These calculated values have been blurred a little, so none is exact.

For a system consisting of ZnGa2O4(100) [Fd-3m] deposited on CuAlO2(10-10) [P6_3/mmc], the approximate r2SCAN+rVV10 ideal work of separation is 1.0 J/m2.
Approximate r2SCAN+rVV10 W_sep for 2L-NbOBr2: about 0.5 J/m2.
Here the ideal work of separation for Mo(110) [Im-3m] deposited on Ta2O5(110) [C2/c] (remark: this method failed a lab check: work of separation) is given by approximate r2SCAN+rVV10 as 1.68 J/m2.
The entry for P63/mmc Zr2N2S(10-10) on F-43m BN(110) records the approximate r2SCAN+rVV10 ideal work of separation as about 0.8 J/m2.
Estimated ideal work of separation for Au(110) [Fm-3m] deposited on BAs(110) [F-43m] (remark: this method failed a lab check: work of separation) (approximate r2SCAN+rVV10): 1.2 J/m2.
This section concerns AuZn(100) [Pm-3m] deposited on BaSiF6(10-10) [R-3m] (remark: this method failed a lab check: work of separation), whose ideal work of separation in approximate r2SCAN+rVV10 is about 0.56 J/m2.
The approximate r2SCAN+rVV10 functional places the ideal work of separation for Mg(0001) deposited on B-terminated TaB2(0001) (aluminium diboride type) at about 2.24 J/m2.
Going by approximate r2SCAN+rVV10, the ideal work of separation for TiGa3(101) [I4/mmm] deposited on TaO2(100) [P4_2/mnm] should be 1.9 J/m2.
For the ideal work of separation for P63mc ZnO(10-10) on I41/amd GdVO4(110), the approximate r2SCAN+rVV10 value is 0.97 J/m2.
At the approximate r2SCAN+rVV10 level, the ideal work of separation for Fm-3m TbAs(100) on F-43m CdTe(100) (remark: this method failed a lab check: work of separation) is about 0.4 J/m2.
Based on approximate r2SCAN+rVV10, the ideal work of separation for La4O4Se3(110) [Amm2] deposited on AgSbF6(110) [Ia-3] is estimated at about 1.5 J/m2.
At the approximate r2SCAN+rVV10 level, the ideal work of separation for Ag(111) deposited on NiSi(111) (MnP type) is about 2.3 J/m2.
The predicted ideal work of separation for R-3 MgTiO3(01-12) on Pca21 Bi2MoO6(120), using approximate r2SCAN+rVV10, is 1.34 J/m2.
If approximate r2SCAN+rVV10 is used for CdTe(110) [F-43m] deposited on Y2S3(10-1) [P2_1/m], the resulting ideal work of separation is 0.36 J/m2.
Density functional theory with approximate r2SCAN+rVV10 puts the ideal work of separation for Fd-3m ZrW2(111) on Fm-3m Pd(111) at 5.55 J/m2.
This section concerns AlN(11-20) [P6_3mc] deposited on Nb2O5(100) [C2/c], whose ideal work of separation in approximate r2SCAN+rVV10 is about 2.6 J/m2.
